Machine-learning estimates, not calculations

At the estimated HSE06 level, Lu_Hf–Mg_Hf in HfO2 (hafnium oxide) (space group Pca21, orthorhombic) shows a binding energy (positive if they attract) (Lu_Hf(-1) + Mg_Hf(-2) → Lu_Hf–Mg_Hf(-3)) of -0.27 eV.
According to ML-estimated r2SCAN, Ti migration by the vacancy mechanism in SiC (space group P63mc) (4H, on C's site, paired with a vacancy of C, charge +2) has a migration barrier of 5.52 eV.
According to estimated HSE06, Si_O–F_i in monoclinic zirconia has a binding energy (positive if they attract) (Si_O(+2) + F_i(-1) → Si_O–F_i(+1)) of 2.04 eV.
According to ML-HSE06, Hf_Al–Cu_i in alpha-alumina (space group R-3c, rhombohedral) has a binding energy (positive if they attract) (Hf_Al(-1) + Cu_i(+1) → Hf_Al–Cu_i(0)) of 2.08 eV.